# Surrogate-model predictions for known or invented materials

Calculations on the point defect Auᵢ in Cs₃H₅Zn (I4/mcm) with ML-r2SCAN with HSE06 band edges (remark: further charges may be stable) yield a (0/1−) CTL above the VBM of 2.65 eV.

With ML-r2SCAN+rVV10 with HSE06 band edges, we obtain for the point defect V_S in BiIn₂MnS₆ (P2₁) (remark: further charges may be stable) a (0/1−) CTL above the VBM of 1.12 eV.

With ML-HSE06 hybrid DFT, we obtain for Br on Se's site in PtSe2 (R-3m) (remark: further charges may be stable) a (0/1−) CTL above the VBM of 1.07 eV.

Calculations on the point defect Al_Si in AsPSiZn (Cc) with ML-r2SCAN with HSE06 band edges (remark: further charges may be stable) yield a (0/1−) CTL above the VBM of 0.02 eV.

With ML-r2SCAN+rVV10 with HSE06 band edges, we obtain for the point defect N_S in CaMnS₄Si (Ama2) (remark: further charges may be stable) a (0/1−) CTL above the VBM of 0.87 eV.

Calculations on the point defect V_S in S₃Si₂Te (Cm) with ML-r2SCAN+rVV10 with HSE06 band edges (remark: further charges may be stable) yield a (0/1−) CTL above the VBM of 2.62 eV.

Calculations on the point defect Ge_Bi in Bi₂BrHoO₄ (P4/mmm) with ML-HSE06 hybrid DFT (remark: further charges may be stable; 4f levels left out) yield a (0/1−) CTL above the VBM of 1.62 eV.

Calculations on Sn on Mg's site in BaMgSnWO6 (R3m) with ML-DD-RSH-CAM (remark: further charges may be stable) yield a (0/1−) CTL above the VBM of 3.28 eV.

With ML-r2SCAN+rVV10 with HSE06 band edges, we obtain for Si vacancy in Co2SiO4 (I-42d) (remark: further charges may be stable) a (0/1−) CTL above the VBM of 1.65 eV.

With ML-HSE06 hybrid DFT, we obtain for Mn on Zn's site in CuZn2AlTe4 (I-42m) (remark: further charges may be stable) a (0/1−) CTL above the VBM of 1.95 eV.

With ML-r2SCAN with HSE06 band edges, we obtain for the point defect Li_Mg in BeMgS₂ (I4̄2d) (remark: further charges may be stable) a (0/1−) CTL above the VBM of 1.06 eV.

With ML-r2SCAN with HSE06 band edges, we obtain for a vanadium-on-Bi substitution in BiPtY (F4̄3m) (remark: further charges may be stable) a (0/1−) CTL above the VBM of 0.08 eV.

Calculations on the point defect Cu_Al in Al₂O₃ (R3̄c) with ML-HSE06 hybrid DFT (remark: further charges may be stable) yield a (0/1−) CTL above the VBM of 2.62 eV.

With ML-r2SCAN+rVV10 with HSE06 band edges, we obtain for the point defect Fᵢ in F₃NO (P2₁/c) (remark: further charges may be stable) a (0/1−) CTL above the VBM of 4.11 eV.

Calculations on the point defect Cl_O in GaNO₂Zn₂ (Cmc2₁) with ML-HSE06 hybrid DFT (remark: further charges may be stable) yield a (0/1−) CTL above the VBM of 3.01 eV.

With ML-DD-RSH-CAM, we obtain for the point defect Al_Ge in GeMgO₃ (Pbca) (remark: further charges may be stable) a (0/1−) CTL above the VBM of 2.93 eV.